Machine-learning estimates, not calculations

Q: What does ML-predicted r2SCAN+rVV10 give for tetragonal CuAu(001)/orthorhombic CuTe(001)?
A: The work of separation is 1.4 J/m².

Task: estimate the ML-predicted r2SCAN+rVV10 result for fcc Rh(110)/rhombohedral TiNb3O6(10-11) (remark: this method failed a lab check: work of separation).
Answer: work of separation 1.8 J/m²

Q: What does ML-predicted r2SCAN+rVV10 give for orthorhombic BaAg2(112)/orthorhombic ScGe(111)?
A: The work of separation is 1.3 J/m².

Q: What does ML-predicted r2SCAN+rVV10 give for Au(001) bonded to Co-terminated CoSi(111) (FeSi type) (remark: this method has passed no lab check, and failed one on pairs that react)?
A: The work of separation is 2.6 J/m².

Task: estimate the ML-predicted r2SCAN+rVV10 result for orthorhombic Zr3AlN(001)/cubic LaPd3(110).
Answer: work of separation 3.6 J/m²

Q: What does ML-predicted r2SCAN+rVV10 give for C2/m Ta2Te3(20-1) on P21212 Pd7Se4(100)?
A: The work of separation is 1 J/m².

Q: What does ML-predicted r2SCAN+rVV10 give for cubic HfN(100)/monoclinic TaON(100) (remark: this method failed a lab check: work of separation)?
A: The work of separation is 2.5 J/m².

Task: estimate the ML-predicted r2SCAN+rVV10 result for bcc Nb(110)/hexagonal GaN(10-10) (remark: this method failed a lab check: work of separation).
Answer: work of separation 3.2 J/m²

Task: estimate the ML-predicted r2SCAN+rVV10 result for hexagonal Nb3Se4(10-10)/B20 PdGa(110).
Answer: work of separation 1.5 J/m²

Q: What does ML-predicted r2SCAN+rVV10 give for tetragonal KGa3(112)/orthorhombic CaCl2(110)?
A: The work of separation is 0.5 J/m².

Q: What does ML-predicted r2SCAN+rVV10 give for orthorhombic Rb2S3(110)/wurtzite-stannite Cu2MgSiSe4(010)?
A: The work of separation is 0.4 J/m².

Q: What does ML-predicted r2SCAN+rVV10 give for cubic Si(110)/antifluorite Mg2Si(110)?
A: The work of separation is 2 J/m².